Properties predicted by machine learning (not first-principles results)

[ML-r2SCAN+rVV10] a-Lu0.57La0.16Ba0.14Si0.13O1.495 (remark: a learned potential made the glass): density = 7.3 g/cm³
[ML-r2SCAN+rVV10] a-Ca32Se49Si19 (remark: a learned potential made the glass): density = 3.5 g/cm³
[ML-r2SCAN+rVV10] amorphous 73SiO₂-12ZnO-11GeO₂-4TiO₂ (mol%) (remark: a learned potential made the glass): density = 2.6 g/cm³
[ML-r2SCAN+rVV10] amorphous Ti54Zr28Ta18 oxide (remark: a learned potential made the glass): density = 5.3 g/cm³
[ML-r2SCAN+rVV10] a-Ba0.53Ga0.47O1.235 (remark: a learned potential made the glass): density = 5.3 g/cm³
[ML-r2SCAN+rVV10] a-Hf0.85Sc0.15OxNy (N/(N+O) = 0.25) (remark: a learned potential made the glass): density = 9.1 g/cm³
[ML-r2SCAN+rVV10] a-In84Se16 (remark: a learned potential made the glass): density = 6.4 g/cm³
[ML-r2SCAN+rVV10] a-Hf0.86Si0.07Zr0.07OxNy (N/(N+O) = 0.21) (remark: a learned potential made the glass): density = 9.0 g/cm³
[ML-r2SCAN+rVV10] a-Hf0.65Sr0.13Y0.13La0.09O1.76 (remark: a learned potential made the glass): density = 7.9 g/cm³
[ML-r2SCAN+rVV10] amorphous Si62Ir38 oxide (remark: a learned potential made the glass): density = 4.3 g/cm³
[ML-r2SCAN+rVV10] a-Al7Se39Te54 (remark: a learned potential made the glass): density = 5.1 g/cm³
[ML-r2SCAN+rVV10] a-Si0.63Ca0.37OxNy (N/(N+O) = 0.5) (remark: a learned potential made the glass): density = 2.9 g/cm³